Please note that all values here are machine-learned estimates of the indicated method's results, not actual calculations or measurements. Some random noise has been added.

What does ML-estimated r2SCAN+rVV10 give for the relaxed separation work (lower of the values for leaving the impurity on the film or on the substrate) of a layer of Pd(001) on a substrate of RuO2(100) (rutile structure) with O at an areal density of 3.6 nm^-2 sandwiched between them (remark: this method has passed no lab check, and failed one on pairs that react)? 2.1 J/m².
Next is the Cd-on-Si substitution paired with substitutional Re on the Si site at nearest-neighbour distance in silicon (remark: all defects neutral), where ML-estimated HSE06 puts the pairwise binding energy at -0.2 eV.
Based on ML-estimated HSE06, the complex binding energy (sum of the two neutral formation energies minus that of the neutral pair) for substitutional Ba on the Si site as a nearest neighbour of one Ca atom in place of a host Ge atom in SiGe (F-43m) is estimated at about 2.49 eV.
For the Nb(110)/PtCoO2(01-12) (delafossite structure) boundary decorated with H at 2.2 atoms per nm² (remark: this method has passed no lab check, and failed one on pairs that react), the work of separation (relaxed separated slabs minus the joined interface, per unit area, with the impurity on its preferred side) expected from ML-estimated r2SCAN+rVV10 is 3.7 J/m2.
With the ML-estimated HSE06 functional, the binding energy (drop in energy from two distant neutral defects to one neutral pair) for a vacancy left by a missing Se atom as a nearest neighbour of Nb on the W sublattice in monolayer WSe2 works out to 0.4 eV.
